Rough figures, taken from calculations and perturbed at random.

Next is BiTeCl on WTe2 (remark: unreliable, as it has next to no gap), where approximate r2SCAN+rVV10 with HSE06 band edges puts the electron barrier from the lower sheet into the upper at about -2.0 eV.
For the electron barrier from the lower sheet into the upper for a bilayer with ZrNI on top of In2Se3-oct (remark: unreliable, as it has next to no gap), the approximate r2SCAN+rVV10 with HSE06 band edges value is about 0.7 eV.
In the case of a bilayer with Bi₂Te₂S on top of SnS₂, the electron barrier from the lower sheet into the upper from approximate r2SCAN+rVV10 with HSE06 band edges is about -0.39 eV.
For BiClTe on HfS3, we find the approximate r2SCAN+rVV10 with HSE06 band edges electron barrier from the lower sheet into the upper to be 0.17 eV.
Our approximate r2SCAN+rVV10 with HSE06 band edges estimate of the electron barrier from the lower sheet into the upper for a bilayer with WS₂ on top of SnSe₂ is 1.24 eV.
The approximate r2SCAN+rVV10 with HSE06 band edges prediction for the electron barrier from the lower sheet into the upper of a bilayer with BN on top of W₀.₅Mo₀.₅S₂ is 2.8 eV.
For the electron barrier from the lower sheet into the upper of a bilayer with W₀.₅Mo₀.₅Te₂ on top of HfS₂ (remark: unreliable, as it has next to no gap), approximate r2SCAN+rVV10 with HSE06 band edges yields about 0.76 eV.
For the electron barrier from the lower sheet into the upper for a bilayer with MoSi₂N₄ on top of GeI₂, the approximate r2SCAN+rVV10 with HSE06 band edges value is 0.5 eV.
For PtTe2 on PdSe2, the approximate r2SCAN+rVV10 with HSE06 band edges electron barrier from the lower sheet into the upper is about -0.34 eV.
Using approximate r2SCAN+rVV10 with HSE06 band edges, we find that the electron barrier from the lower sheet into the upper for a bilayer with HfNI on top of phosphorene is 0.18 eV.
The approximate r2SCAN+rVV10 with HSE06 band edges number for the electron barrier from the lower sheet into the upper of a bilayer with PtS₂ on top of W₀.₅Mo₀.₅Te₂ is about -0.43 eV.
The approximate r2SCAN+rVV10 with HSE06 band edges data give the electron barrier from the lower sheet into the upper for a bilayer with WTeSe on top of MoSe₂ as -0.4 eV.
For reference, the approximate r2SCAN+rVV10 with HSE06 band edges electron barrier from the lower sheet into the upper for a bilayer with CaI₂ on top of Bi₂Se₃ is about 3.0 eV.
Going by approximate r2SCAN+rVV10 with HSE06 band edges, the electron barrier from the lower sheet into the upper for a bilayer with SnS₂ on top of HfNI should be -1.02 eV.
